Estimates, from a fitted model

Columns: ML-estimated formation energy [eV/atom]; ML-estimated highest phonon frequency [THz]; ML-estimated volume per atom V₀ [Å^3]; ML-estimated bulk modulus [gigapascals]
Cs$_{0.5}$Rb$_{0.5}$Tl$_{0.9}$Cl$_{3}$, -1.50, 8.78, 32, 16
BiAs, -0.04, 4.56, 28, 44
cubic Nb$_{3.66}$Ge$_{0.34}$ (Pm$\bar{3}$n, cubic), -0.13, 7.60, 17.8, 180
Ca$_{4}$PbSe$_{3}$O$_{15}$, -1.90, 26.3, 13.6, 75
TiInCo$_{2}$, -0.35, 7.64, 13.9, 160
beryllium phosphide (Be$_{3}$P$_{2}$), -0.49, 20.3, 12.8, 100
NbAu$_{3}$Br$_{6}$, -0.55, 8.32, 28, 16
ReCo$_{2}$Si, -0.30, 8.78, 11.7, 280